CuGaAl4O8 (space group P-42m) / ML-DFT-r2SCAN / basal-plane hole effective mass: 7.1 m_0
Ag2Ti(PO4)2 (space group P-3, No. 147) / ML-DFT-r2SCAN / basal-plane hole effective mass: 7.2 m_0
LaCuMgSb2 (space group P3m1, No. 156) / ML-DFT-r2SCAN / basal-plane hole effective mass: 0.292 m_0
Rb7MnFeAsCl17 (space group P4/mmm, No. 123) / ML-r²SCAN+U+rVV10 / basal-plane hole effective mass: 4.2 m_0
Ca4GeP4 (space group P42/nmc) / ML-r²SCAN+rVV10 / basal-plane hole effective mass: 0.83 m_0
CaPbHg2F8 (space group I-4m2, No. 119) / ML-DFT-r2SCAN / basal-plane hole effective mass: 2.08 m_0
Ba2Tb2Zn2Ti2O11 (space group P4/mmm, No. 123) / ML-DFT-r2SCAN / basal-plane hole effective mass: 0.55 m_0
Ca2AmSbO6 (space group R-3m) / ML-DFT-r2SCAN / basal-plane hole effective mass: 4.7 m_0